Values estimated by a neural network (not calculations)

ML-DFT (r2SCAN) run on KN3O4 in Pca21 finished: conduction-band effective mass along c = 16 m₀
ML-DFT (r2SCAN) run on Be2TeO in I-42d finished: conduction-band effective mass along c = 0.6 m₀
ML-r2SCAN+rVV10 run on Hg2TlKSe4 in I222 finished: conduction-band effective mass along c = 0.4 m₀
ML-DFT (r2SCAN) run on AgLa2AsSe5 in P-1 finished: conduction-band effective mass along c = 0.7 m₀